Machine-learning estimates, not calculations

SnSe2(0001) [P-3m1] with a MnPS3(001) [C2/m] overlayer / estimated r2SCAN+rVV10 / work of separation W_sep 0.23 J/m^2
Tm(0001) [P63/mmc] with a ZrPtGe(001) [Pnma] overlayer / estimated r2SCAN+rVV10 / work of separation W_sep 3.71 J/m^2